# ML estimates for known or invented materials (not calculations)

When B1 magnesium oxide (100) deposited on tetragonal BaAu2O4(112) is calculated with ML-r2SCAN+rVV10 with HSE06 band edges, the conduction offset (film less substrate) is 3.43 eV. We ran ML-r2SCAN+rVV10 with HSE06 band edges on tetragonal Cs2HgO2(101) deposited on cubic lanthanum phosphide (100) and found that its conduction offset (film less substrate) is 0.74 eV. When cubic thorium dioxide (110) deposited on cubic rubidium selenide (111) is calculated with ML-r2SCAN+rVV10 with HSE06 band edges, the conduction offset (film less substrate) is 1.98 eV. We ran ML-r2SCAN+rVV10 with HSE06 band edges on tetragonal copper gallium sulfide (110) deposited on cubic copper niobium selenide (110) and found that its conduction offset (film less substrate) is -0.11 eV. When trigonal MgAl2C2(0001) deposited on tetragonal potassium tetrachloropalladate(II) (001) is calculated with ML-r2SCAN+rVV10 with HSE06 band edges, the conduction offset (film less substrate) is 1.46 eV. When cubic lithium telluride (110) deposited on stannite-type silver zinc tin sulfide (110) is calculated with ML-r2SCAN+rVV10 with HSE06 band edges, the conduction offset (film less substrate) is 1.85 eV. We ran ML-r2SCAN+rVV10 with HSE06 band edges on hexagonal aluminum nitride (10-10) deposited on rhombohedral LaCuO2(01-12) and found that its conduction offset (film less substrate) is 1.53 eV. We ran ML-r2SCAN+rVV10 with HSE06 band edges on Pnnm CaCl2(010) on P63mc AlN(11-20) and found that its conduction offset (film less substrate) is 0.35 eV. We ran ML-r2SCAN+rVV10 with HSE06 band edges on orthorhombic zinc silicon nitride (100) deposited on trigonal zirconium diselenide (0001) and found that its conduction offset (film less substrate) is 3.07 eV. When hexagonal boron nitride (0001) deposited on trigonal lanthanum oxyselenide (0001) is calculated with ML-r2SCAN+rVV10 with HSE06 band edges, the conduction offset (film less substrate) is 0.56 eV. We ran ML-r2SCAN+rVV10 with HSE06 band edges on NaCl-type lithium iodide (110) deposited on trigonal lanthanum oxide (01-11) and found that its conduction offset (film less substrate) is 0.28 eV. We ran ML-r2SCAN+rVV10 with HSE06 band edges on rhombohedral AgScO2(01-12) deposited on rhombohedral barium hexafluorogermanate (10-10) and found that its conduction offset (film less substrate) is -0.28 eV.